{"compound": "Cs4U(SCN)8", "space_group": "P4/n", "method": "ML-r²SCAN and r²SCAN+rVV10", "electronic permittivity": 3.07}
{"compound": "V5Si3/AlAs(001)", "method": "ML-r2SCAN", "interface energy [J/m²]": 1.72}
{"compound": "a-(MgO)0.675(Ga2O3)0.166(Y2O3)0.159", "method": "ML-r2SCAN", "remark": "a learned potential made the glass", "formation energy [eV/atom]": -2.86}
{"compound": "1L Bi2Se3 contacted by Pd(100)", "method": "ML-r²SCAN+rVV10 with HSE06 band edges", "remark": "this method failed a lab check", "electron barrier [eV]": -0.47}
{"compound": "Pd2Se", "space_group": "I4/mmm", "method": "ML-r2SCAN", "shear modulus [GPa]": 25.7}
{"compound": "amorphous Si63Hf28Ca9 oxynitride with 68% N", "method": "ML-r²SCAN+rVV10", "remark": "a learned potential made the glass", "density [g/cm³]": 5.02}
{"compound": "ruthenium (Ru)", "space_group": "P6_3/mmc", "system": "dilute Si dopant", "method": "ML-r2SCAN", "heat of solution from its element [eV]": -0.48}
{"compound": "1L PdS2 contacted by Zn(10-10)", "method": "ML-r²SCAN+rVV10", "unrelaxed work of separation [J/m²]": 0.44}
{"compound": "Ca7Ni13", "space_group": "P-6m2", "system": "(11-24) face", "method": "ML-r²SCAN+rVV10", "surface energy [J/m²]": 1.35}
{"compound": "Dy2O3(110) (Ia-3)/GdScO3(110) (Pnma) heterojunction", "method": "ML-r²SCAN+rVV10 with HSE06 band edges", "remark": "4f levels left out", "valence offset (film less substrate) [eV]": -0.08}
{"compound": "Mg2MnTaO6", "space_group": "P2_1/m", "method": "ML-r²SCAN+U", "mean electron effective mass [electron masses]": 1.64}
{"compound": "K2AgAlAs2", "space_group": "Ibam", "system": "arsenic vacancy, under the most favorable growth conditions for the defect", "method": "ML-r²SCAN+rVV10 with HSE06 band edges", "remark": "further charges may be stable", "formation energy with Fermi level in mid gap [eV]": 1.83}